Surrogate-model predictions

ML-predicted r2SCAN+rVV10 gives P4/nmm BaHI(001) on P-3m1 ZrSe2(0001) an ideal work of separation of 0.2 J/m2.
ML-predicted r2SCAN+rVV10 predicts that a F-43m cadmium telluride (110)/P-4m2 InGaP₂(112) [zincblende (110)] stack has an ideal work of separation of 0.5 J/m2.
ML-predicted r2SCAN+rVV10 predicts that P63/mmc Mg(0001) on Pm-3m CsCl(110) (remark: this method failed a lab check: work of separation) has an ideal work of separation of 0.2 J/m2.
ML-predicted r2SCAN+rVV10 gives a Pnma titanium monosilicide (110)/R-3 magnesium titanate (10-14) stack (remark: this method failed a lab check: work of separation) an ideal work of separation of 1.7 J/m2.
ML-predicted r2SCAN+rVV10 predicts that a Pm-3m ScRh₃(111)/P2₁/c molybdenum dioxide (10-1) stack has an ideal work of separation of 2.9 J/m2.
ML-predicted r2SCAN+rVV10 gives a Fm-3m sodium chloride (100)/P-3m1 CaZn₂P₂(10-11) stack an ideal work of separation of 0.5 J/m2.
ML-predicted r2SCAN+rVV10 predicts that F-43m AlSb(111)B on R-3m B(10-11) has an ideal work of separation of 2 J/m2.
ML-predicted r2SCAN+rVV10 gives Ccce AuSn4(001) on Immm Nb3B4(001) an ideal work of separation of 2.7 J/m2.